V5P3 (space group P63/mcm)
functional: ML-r²SCAN
plasma frequency ωp: 2.2 eV

BaHg2Tl2 (space group P42/mnm)
functional: ML-r²SCAN
plasma frequency ωp: 3.3 eV